# Machine-learning estimates for known or invented materials (not first-principles results)

At the ML model of a dielectric-dependent hybrid + SOC level, a NaSbO3/SrGeO3 heterostructure (substrate: PbHf0.25Ti0.75O3(001)) (remark: this method failed a lab check) shows a barrier height for electrons going from NaSbO3 to SrGeO3 of -0.2 eV.
At the ML-r2SCAN+rVV10 level, amorphous Sb–Te–Se (22 at.% Sb, 35 at.% Te and 43 at.% Se) (remark: a learned potential made the glass) shows an energy of formation of 0.0 eV/atom.
At the ML-r2SCAN+D3 level, amorphous Ge–Si–As–Te–Se (19 at.% Ge, 24 at.% Si, 11 at.% As, 42 at.% Te and 4 at.% Se) (remark: a learned potential made the glass) shows a predicted gap without tail states of 1.2 eV.
At the ML-HSE06 + SOC level, a GaP0.875As0.125/In0.25Al0.75As0.5Sb0.5 heterostructure (substrate: GaSb(001)) (remark: this method failed a lab check) shows a barrier height for electrons going from GaAs0.125P0.875 to In0.25Al0.75As0.5Sb0.5 of 0.9 eV.
At the ML-r2SCAN+rVV10 level, Pd2AgBi (Cccm, #66) shows a bulk modulus B of 126 GPa.
At the ML-r²SCAN level, a single tin impurity atom in lanthanum (Im-3m, #229) shows an enthalpy of solution from the pure element of -1.8 eV.
According to ML-r2SCAN+U, a neutral Al vacancy in AlMoO3 (P21/m) (Al-rich) has an E_f of 6.7 eV.
According to ML-r2SCAN+rVV10, amorphous In15Ge20Se65 (remark: a learned potential made the glass) has a ρ of 4.7 g/cc.
According to ML-r2SCAN+rVV10 with HSE06 band edges, the point defect Li_i in MgCd2Te3 (Cc, #9) (in the growth that favours it most) (remark: further charges may be stable) has a ΔH_f (E_F = E_VBM + E_g/2) of 0.2 eV.
According to ML-r2SCAN+rVV10, amorphous Sc–As–Se (12 at.% Sc, 26 at.% As and 62 at.% Se) (remark: a learned potential made the glass) has a ρ of 4.4 g/cc.
According to ML-r2SCAN with hybrid band edges, a 4H-SiC channel with an a-Dy0.8Al0.2O0.76Y0.76 dielectric (remark: a learned potential made the glass; this method failed a lab check; 4f levels left out) has a conduction band offset (CBO, Dy0.8Al0.2O0.76Y0.76 relative to 4H-SiC) of -0.2 eV.
According to ML-HSE06 + SOC, Zn0.5625Cd0.4375Se/Zn0.4375Cd0.1875Mg0.375Se0.5625Te0.4375 on GaAs(001) (remark: this method failed a lab check) has a barrier height for holes going from Zn0.5625Cd0.4375Se to Zn0.4375Cd0.1875Mg0.375Se0.5625Te0.4375 of -0.5 eV.
At the ML-BEEF-vdW, on RPBE's structures level, BaCo2As2 (001) (I4/mmm, #139) shows an O adsorption energy (BEEF-vdW) of -0.7 eV.
According to ML-r²SCAN, a neutral P vacancy in Ni4P3 (Cmcm) (P-rich) has an E_f of 1.3 eV.
According to ML-r²SCAN, the (121) surface of K2Li12YBi3O16 (Immm) has a surface energy per unit area of 0.9 J m⁻².
At the ML-r²SCAN level, Pr/V site exchange in PrGd12VO19 (P-3m1, #164) (charge: 0) shows a defect formation energy E_form of a closely spaced antisite pair of 1.5 eV.
According to ML-r2SCAN with HSE06 band edges, the point defect F_O in Rb3BiO3 (I-43m, #217) (remark: further charges may be stable) has a (0/−1) level relative to the valence band maximum of 2.9 eV.
At the ML-HSE06 + SOC level, a ZnS0.0625Se0.8125Te0.125/AlAs heterostructure (substrate: GaAs(001)) (remark: this method failed a lab check) shows a barrier height for electrons going from ZnS0.0625Se0.8125Te0.125 to AlAs of 0.1 eV.
According to ML-HSE06, the point defect Nb_Zr in wadeite (K2ZrSi3O9) (remark: further charges may be stable) has a (0/−1) level relative to the valence band maximum of 5.5 eV.
At the ML-r²SCAN level, the amorphous SiO2/HfO2 interface modified by an oxide layer of 50 at.% Pr and 50 at.% W on a cation basis (remark: a learned potential made the glass; this method failed a lab check; the HfO2 is largely crystalline) shows a threshold voltage shift of -0.38 V.
According to ML-r²SCAN, Sr3HfO5 (001) (C2, #5) has an ionization potential (IP) of 3.6 eV.
At the ML-r2SCAN with hybrid band edges level, a GaN channel with an a-Hf0.8Ca0.2O1.8 dielectric (remark: a learned potential made the glass; this method failed a lab check) shows a conduction band offset (CBO, Hf0.8Ca0.2O1.8 relative to GaN) of 1.9 eV.
At the ML-r²SCAN level, Nd3In6CuSnSe16 (P6_3, #173) shows a G-modulus of 18 GPa.
At the ML-r²SCAN level, CaAg5In (I-4m2, #119) (remark: without LO-TO splitting) shows a top zone-centre optical mode of 193 1/cm.